At the ML-HSE06+SOC level, GaAs0.8125P0.1875/In0.8125Al0.1875As0.25P0.75 on GaAs(001) (remark: this method failed a lab check) shows a conduction band discontinuity ΔE_c (positive if higher in the second layer) of -0.10 eV.
At the ML-r2SCAN with HSE06 band edges level, Pa on Ba's site in BaIn2O4 (space group P21/c) (in the growth that favours it most) (remark: further charges may be stable) shows a ΔH_f (E_F = E_VBM + E_g/2) of -1.27 eV.
At the ML-r2SCAN level, glassy Lu0.45Si0.32Ti0.16La0.07O1.74 (remark: a learned potential made the glass) shows a static dielectric constant of 12.9.
According to ML-r2SCAN, trigonal WMo7Ag8Mn8C8 (space group P-3m1, #164) has a predicted bandgap energy of 0.00 eV.